Machine-learning estimates, not calculations

Q: What does ML-predicted r2SCAN give for Si_O + V_O complex carrying total charge 0 in monoclinic ZrO2?
A: The migration energy is 2.65 eV.

Task: estimate the ML-estimated HSE06 result for W on the Hf site beside a Sr atom occupying a Hf site in HfO2 (space group Pca21).
Answer: fixed-charge binding energy for Sr_Hf(-2) + W_Hf(-6) → Sr_Hf–W_Hf(-8) -1.16 eV

Task: estimate the surrogate HSE06 result for a C_O substitution paired with indium on the silicon site in zircon, ZrSiO4.
Answer: neutral complex dissociation energy 3.31 eV

Task: estimate the estimated HSE06 result for the 1NN complex of Ta occupying one Sn site with substitutional Ni on the Sn site in rutile SnO2.
Answer: binding energy when E_F lies at the conduction band's bottom 1.17 eV

Task: estimate the surrogate HSE06 result for C substituting for P next to Ca substituting for In in zinc-blende InP.
Answer: binding energy associated with C_P(-1) + Ca_In(-1) + h⁺ → C_P–Ca_In(-1) 0.14 eV

Q: What does ML-estimated HSE06 give for the Cu_W-Se_S pair in tungstenite (WS2) (space group P63/mmc) (remark: shallow levels aren't counted)?
A: The transition level above valence band (-2/-3) is 1.42 eV.

Task: estimate the ML-HSE06 result for the nearest-neighbour pair of a single Be atom replacing C and the Mg-on-C substitution in 4H-SiC.
Answer: neutral complex dissociation energy 2.32 eV

Q: What does ML-HSE06 give for La on the Ga sublattice and a single Li interstitial side by side in hexagonal GaN?
A: The binding energy of the neutral pair is 0.19 eV.

Task: estimate the surrogate HSE06 result for Ag on Zr's site next to Y on Zr's site in HfZrO4 (space group Pc) (an ordered alloy).
Answer: binding energy for Ag_Zr(-1) + Y_Zr(-1) → Ag_Zr–Y_Zr(-2) 0.14 eV

Q: What does ML-HSE06 give for Ar on interstitial sites [0] in AlN (space group P63mc) (wurtzite)?
A: The energy barrier for diffusion (excluding formation) is 1.02 eV.

Q: What does ML-HSE06 give for Be on Si's site next to Sc on Si's site in hafnon, HfSiO4?
A: The association energy for Be_Si(-1) + Sc_Si(-1) → Be_Si–Sc_Si(-2) is 0.05 eV.

Q: What does surrogate r2SCAN give for Cu(i) with charge 0 in rock-salt MgO?
A: The diffusion barrier is 0.3 eV.